Estimates for ideal, clean interfaces

Crystal & Theory & Remark & Ideal work of separation [J m-2] \\
\hline
orthorhombic GeS(100)/trigonal Se(10$\bar{1}$0) junction & surrogate r2SCAN+rVV10 & - & 0.3 \\
Cmc21 Si2N2O(100) on R-3c Al2O3(0001) & surrogate r2SCAN+rVV10 & - & 1.2 \\
cubic TiIr$_3$(111)/tetragonal InPS$_4$(100) junction & surrogate r2SCAN+rVV10 & this method failed a lab check: work of separation & 1.9 \\
orthorhombic GdAlO$_3$(100)/bixbyite Gd$_2$O$_3$(110) junction & surrogate r2SCAN+rVV10 & - & 1.21 \\
Pt$_3$Sn(111) on a M′-fergusonite-type YTaO$_4$(010) substrate & surrogate r2SCAN+rVV10 & this method failed a lab check: a work of adhesion's change between two substrates & 0.66 \\
V(110) on a lithiophosphate-type Li$_3$PO$_4$(110) substrate & surrogate r2SCAN+rVV10 & this method failed a lab check: a work of adhesion's change between two substrates & 0.8 \\
tetragonal Sn(110)/sulvanite-type Cu$_3$VSe$_4$(100) junction & surrogate r2SCAN+rVV10 & this method failed a lab check: work of separation & 0.83 \\
P-3m1 MgCl2(0001) on R-3 BiI3(0001) & surrogate r2SCAN+rVV10 & - & 0.16 \\
MgCu2-type ScNi$_2$(110)/rhombohedral TlErS$_2$(0001) junction & surrogate r2SCAN+rVV10 & this method failed a lab check: work of separation & 1.38 \\
Cu(001) on a MnP-type PtSi(111) substrate & surrogate r2SCAN+rVV10 & this method has passed no lab check, and failed one on pairs that react & 2.94 \\
L12 Ni$_3$Si(100)/CsCl-type YbPd(111) junction & surrogate r2SCAN+rVV10 & - & 3.31 \\
P63mc ZnS(0001)A on R-3m TlErS2(0001) & surrogate r2SCAN+rVV10 & - & 0.33 \\